Surrogate-model predictions

| Formula | Theory | Remark | Result |
|---|---|---|---|
| Pd(100) with an In(001) overlayer | ML-predicted r2SCAN+rVV10 | - | ideal work of separation (W$_{sep}$) 3.5 J/m² |
| Ru(0001) on ZrO2-ended BaZrO3(001) (cubic perovskite structure) | ML-predicted r2SCAN+rVV10 | this method failed a lab check: a work of adhesion's change between two substrates | separation work 1.4 J/m² |
| Bi$_{2}$O$_{3}$(−101) with a Ni(001) overlayer | ML-predicted r2SCAN+rVV10 | this method failed a lab check: a work of adhesion's change between two substrates | separation work 1.4 J/m² |
| IrGe(001) with a ZrSi$_{2}$(021) overlayer | ML-predicted r2SCAN+rVV10 | - | ideal work of separation (W$_{sep}$) 3 J/m² |
| Sr$_{2}$TiO$_{4}$(001) with a Ga(010) overlayer | ML-predicted r2SCAN+rVV10 | this method failed a lab check: a work of adhesion's change between two substrates | separation work 0.8 J/m² |
| BaO$_{2}$(001) with a TiSi$_{2}$(111) (Fddd) overlayer | ML-predicted r2SCAN+rVV10 | this method failed a lab check: work of separation | ideal work of separation (W$_{sep}$) 3.2 J/m² |
| I4/m Ti5Se4(100) on P-4m2 AlGaAs2(112) [zincblende (110)] | ML-predicted r2SCAN+rVV10 | this method failed a lab check: work of separation | ideal work of separation (W$_{sep}$) 0.4 J/m² |
| Fm-3m HfN(100) on I4/m Ta4N5(001) | ML-predicted r2SCAN+rVV10 | - | ideal work of separation (W$_{sep}$) 4.6 J/m² |
| PrMg(100) with a NbRh$_{3}$(100) overlayer | ML-predicted r2SCAN+rVV10 | - | ideal work of separation (W$_{sep}$) 3.9 J/m² |
| B$_{2}$O$_{3}$(01−11) with an Ir(111) overlayer | ML-predicted r2SCAN+rVV10 | this method failed a lab check: a work of adhesion's change between two substrates | separation work 0.5 J/m² |
| Sr$_{4}$P$_{2}$O(101) with a rhombohedral Ga$_{2}$O$_{3}$(0001) overlayer | ML-predicted r2SCAN+rVV10 | - | ideal work of separation (W$_{sep}$) 2.1 J/m² |
| P63/mmc WB2(0001) on I41/a BaAu2O4(110) | ML-predicted r2SCAN+rVV10 | this method failed a lab check: work of separation | ideal work of separation (W$_{sep}$) 3.9 J/m² |